Surrogate-model predictions

When a Se_O substitution paired with a Li_i interstitial in monoclinic HfO2 is calculated with surrogate HSE06, the reaction energy gain for Se_O(+6) + Li_i(+1) → Se_O–Li_i(+7) is -1.02 eV.
We ran ML-predicted HSE06 on a single O interstitial immediately neighbouring the Ga monovacancy in β-Ga2O3 (C2/m) and found that its binding energy with the Fermi level at the conduction band's bottom is -1.01 eV.
When antimony replacing a zirconium atom next to strontium replacing a zirconium atom in monoclinic ZrO2 (P21/c) is calculated with surrogate HSE06, the binding energy with the Fermi level at the host's own trapped hole's level is 0.26 eV.
When substitutional Sn neighboring substitutional vanadium in C (Fd-3m, #227) is calculated with ML-predicted hybrid DFT (HSE06), the E_bind (positive if bound) for neutral defects is -0.23 eV.
We ran ML-HSE06 on C on Ga's site next to Y on Ga's site in wurtzite GaN (P63mc) and found that its binding energy evaluated at mid-gap is 0.6 eV.
When the C_i-O_i complex in wurtzite ZnO is calculated with ML-estimated HSE06, the fixed-charge binding energy (q = +2) is 1.28 eV.
When a nearest-neighbor pair of Zn in place of one B atom and a Ga_B substitution in bulk hexagonal BN is calculated with surrogate HSE06, the charge-conserving binding energy for Ga_B(0) + Zn_B(-1) → Ga_B–Zn_B(-1) is -0.13 eV.
We ran estimated HSE06 on one S atom in place of a host N atom immediately neighbouring Sb substituting for Al in wurtzite AlN (P63mc) and found that its energy lowering upon pairing, S_N(+1) + Sb_Al(+2) → S_N–Sb_Al(+3) is -1.34 eV.
When a vacancy on the Mo site paired with interstitial Mn in molybdenite (MoS2) (P63/mmc) is calculated with surrogate HSE06, the binding energy, neutral complex from neutral partners is 4.21 eV.
We ran ML-estimated HSE06 on Cu on Ga's site next to Mg on Ga's site in zinc-blende GaAs (F-43m) and found that its pair binding energy at total charge -2 is -0.18 eV.
We ran ML-HSE06 on a nearest-neighbor pair of interstitial F and Cd substituting for Ce in cubic CeO2 and found that its binding energy (positive if they attract) (between neutral defects) is 1.14 eV.
When the Mg_Si-Zn_Si complex in quartz (SiO2) (P3221) is calculated with ML-HSE06, the binding energy (positive if they attract) (Fermi level at the conduction band's bottom) is -2.71 eV.
When a complex of the vanadium interstitial and a substitutional boron atom in diamond-cubic Ge (Fd3̄m, no. 227) is calculated with surrogate HSE06, the binding energy (positive if they attract) (Fermi level at the valence band's top) is 0.67 eV.
When Ca substituting for Si paired with O at a N site in β-Si3N4 is calculated with ML-predicted HSE06, the association energy for Ca_Si(-1) + O_N(+1) → Ca_Si–O_N(0) is 2.2 eV.
When Cl on O's site next to Hf on Ge's site in rutile GeO2 is calculated with ML-HSE06, the binding energy (positive if they attract) (Fermi level at mid-gap) is -0.08 eV.
When a nearest-neighbor pair of Sr at a W site and C in place of one S atom in bulk 2H-WS2 is calculated with estimated HSE06, the binding energy (positive if they attract) (between neutral defects) is 1.29 eV.
We ran ML-predicted HSE06 on interstitial potassium beside magnesium on the carbon site in 4H-SiC (P63mc) and found that its binding energy in the neutral charge state is 2.87 eV.
We ran ML-HSE06 on the nearest-neighbour configuration of W on the Zn sublattice and a single Zn vacancy in zinc-blende ZnS (F-43m) and found that its binding energy of the pair in charge state -2 is 0.23 eV.
We ran ML-predicted HSE06 on the 1NN complex of the Nb_In substitutional defect with substitutional Sc on the Ga site in crystalline InGaZnO4, with Ga and Zn ordered in rows and found that its binding energy (attraction positive) for Nb_In(+2) + Sc_Ga(0) → Nb_In–Sc_Ga(+2) is 0.14 eV.
When F at a site normally held by O as a nearest neighbour of La occupying one Y site in cubic Y2O3 (Ia-3) is calculated with ML-estimated HSE06, the binding energy (positive if they attract) (F_O(+1) + La_Y(0) → F_O–La_Y(+1)) is 0.07 eV.
We ran ML-estimated HSE06 on one Ta atom in place of a host Ti atom and a vacant Sr site side by side in antiferrodistortive SrTiO3 and found that its binding energy when E_F lies at the conduction band's bottom is -0.04 eV.
When interstitial Hf paired with a N_i interstitial in Hf0.5Zr0.5O2 in hafnia's polar orthorhombic form, with Hf and Zr in alternate (001) planes is calculated with estimated HSE06, the binding energy (positive if they attract) (Hf_i(+4) + N_i(+1) → Hf_i–N_i(+5)) is -0.05 eV.
We ran estimated HSE06 on N substituting for O immediately neighbouring an interstitial Cr atom in bixbyite In2O3 (Ia-3) and found that its reaction energy gain for N_O(0) + Cr_i(+2) → N_O–Cr_i(+2) is 1.4 eV.
When N on Te's site next to interstitial Li in ZnTe (F-43m) is calculated with ML-predicted HSE06, the E_B (neutral) is 2.78 eV.